Rough figures, taken from calculations and perturbed at random

## hexagonal GaN, beryllium at an interstitial site next to nitrogen-site phosphorus
approximate DFT-HSE06 results
pairing energy for EF = Ev + Eg/2 (> 0 is attractive): -0.16 eV

## monoclinic HfO2, copper at an interstitial site next to oxygen-site sulfur
approximate DFT-HSE06 results
remark: a level of S_O–Cu_i may be missing
pairing energy for S_O²⁺ + Cu_i²⁺ ⇌ (S_O–Cu_i)⁴⁺ (> 0 is attractive): -0.82 eV